Machine-learning estimates, not calculations

- Nb3Pt (111) (Pm-3n)/YH2 (111) (Fm-3m) interface: estimated r²SCAN+rVV10 work per unit area to separate the interface into two free surfaces 2.72 J m⁻²
- BaNb4O6 (001) (P4/mmm)/Tl2PtCl6 (100) (Fm-3m) interface: estimated r²SCAN+rVV10 (remark: this method failed a lab check: work of separation) work per unit area to separate the interface into two free surfaces 0.71 J m⁻²